Surrogate-model predictions

ML-r2SCAN+rVV10 run on hexagonal NbSe₂(0001)/cubic CsF(100) junction (remark: this method failed a lab check: work of separation) finished: work of separation per unit area = 0.3 J m-2
ML-r2SCAN+rVV10 run on R-3m B6As(0001) on R-3 CrBr3(0001) finished: work of separation per unit area = 0.29 J m-2
ML-r2SCAN+rVV10 run on cubic PrH₂(111)/cubic ZrN(100) junction finished: work of separation per unit area = 1.53 J m-2
ML-r2SCAN+rVV10 run on cubic TaC(100)/hexagonal ZrB₂(0001) junction finished: work of separation per unit area = 3.79 J m-2
ML-r2SCAN+rVV10 run on tetragonal TiAl(110)/body-centered cubic Na(100) junction finished: work of separation per unit area = 0.86 J m-2
ML-r2SCAN+rVV10 run on I-42d AgGaSe2(101) on I4/mmm Sr4As2O(110) finished: work of separation per unit area = 1.04 J m-2
ML-r2SCAN+rVV10 run on cubic ZrMo₂(111)/trirutile-type MgTa₂O₆(101) junction (remark: this method failed a lab check: work of separation) finished: work of separation per unit area = 2.27 J m-2
ML-r2SCAN+rVV10 run on R-3m PtTe(0001) on P63/mmc MnSb(10-11) finished: work of separation per unit area = 1.05 J m-2